These calculated values have been blurred a little, so none is exact.

Note that the approximate HSE06+SOC segregation energy with respect to a bulk site for As for Si in plane 2 (site 4, with 3 Ti and 3 Si as neighbours) at a contact of amorphous Ti0.50Si0.50 on Si, sample 17 is about -0.8 eV.
The approximate r2SCAN (Ansatz, on VASP's structure, spin orbit: False) functional places the segregation energy with respect to a bulk site for Sb for Si in plane 2 (site 4, with 4 Si as neighbours) at a contact of amorphous Mo0.33Si0.67 on Si, sample 2 at about -0.60 eV.
For the segregation energy with respect to a bulk site for substitutional Sb on Si site 1, coordinated by 2 Ti and 4 Si, on the film side of the interface between Si and amorphous Ti$_{0.50}$Si$_{0.50}$ (wide sample 4), the approximate HSE06+SOC value is -1.19 eV.
At the approximate HSE06+SOC level, the segregation energy with respect to a bulk site for P_Si in the film at the a-Ti$_{0.50}$(Si,Ge)0.50/Si$_{0.5}$Ge$_{0.5}$ interface (sample 11, site 1, coordination: 2 Ge, 2 Si) is -1.0 eV.
At the approximate r2SCAN (VASP, relaxed) level, the segregation energy with respect to a bulk site for the S-doped a-Ti$_{0.50}$Si$_{0.50}$/Si contact (wide-cell sample 7, dopant on Si site 8 in plane 4, with 4 Si neighbors) is about -0.9 eV.
As for the As-doped a-Co$_{0.50}$Si$_{0.50}$/Si contact (sample 1, dopant on Si site 1 in plane 4, with 4 Si neighbors), the segregation energy with respect to a bulk site with approximate HSE06 (VASP, unrelaxed, k points: 2) comes out at about -0.5 eV.
For a system consisting of the B-doped a-Ti$_{0.33}$Si$_{0.67}$/Si contact (sample 4, dopant on Si site 4 in plane 4, with 4 Si neighbors), the approximate r2SCAN (Ansatz, unrelaxed) segregation energy with respect to a bulk site is 0.03 eV.
For reference, the approximate r2SCAN (VASP, relaxed) segregation energy with respect to a bulk site for substitutional Ga on Ge site 6 (3 Ti, 1 Ge and 2 Si neighbors) in the amorphous Ti$_{0.33}$(Si,Ge)0.67 contact film on Si$_{0.5}$Ge$_{0.5}$ (sample 3) is about -0.50 eV.
This section concerns the B-doped a-Ti$_{0.50}$Si$_{0.50}$/Si contact (sample 23, dopant on Si site 1 in plane 2, with 4 Si neighbors), whose segregation energy with respect to a bulk site in approximate r2SCAN (Ansatz, on VASP's structure) is about -0.6 eV.
For reference, the approximate HSE06 (Ansatz, unrelaxed) segregation energy with respect to a bulk site for the B-doped a-Ti$_{0.50}$Si$_{0.50}$/Si contact (sample 23, dopant on Si site 1 in plane 5, with 4 Si neighbors) is -0.4 eV.
Within approximate r2SCAN (VASP, relaxed, k points: 4), the segregation energy with respect to a bulk site for the B-doped a-Ti$_{0.50}$Si$_{0.50}$/Si contact (sample 20, dopant on Si site 2 in plane 5, with 4 Si neighbors) comes to about -0.18 eV.
